Estimates from a network trained on simulations for real and hypothetical materials (not first-principles results).

Formula & Space group & System & Method & Remark & Result \\
\hline
amorphous Ta91Al9 oxynitride with 76% N & - & - & ML-r²SCAN+rVV10 & a learned potential made the glass & per-atom formation energy -1.73 eV/atom \\
C$_{20}$H$_{44}$Co$_{2}$B$_{4}$ & #2 & - & ML-r²SCAN+rVV10 & - & K$_{0}$ 11.1 GPa \\
Cu1 Mn1 Ti1 & #129 & (001) slab & ML-RPBE & - & oxygen adsorption energy calculated with the RPBE functional -2.03 eV \\
LiCaTbMgS4 & P2/m & (001) surface & ML-r²SCAN+rVV10 & - & surface energy σ 0.64 J m⁻² \\
Cmc21 Zn2PN3(100) on F-43m InP(111)A, fit 2 & - & - & ML-r²SCAN+rVV10 & this method failed a lab check & work of separation 1.18 J m⁻² \\
O1 Os1 Sb1 Ta1 Ti4 & #1 & - & ML-r2SCAN & - & predicted E$_{gap}$ 0.00 eV \\
Fm-3m YSb(100) on Fm-3m NaBr(100) & - & - & ML-r²SCAN+rVV10 with HSE06 band edges & this method failed a lab check & electron barrier height 1.66 eV \\
Mn1 Os8 & #148 & - & ML-r2SCAN & - & K$_{0}$ 350 GPa \\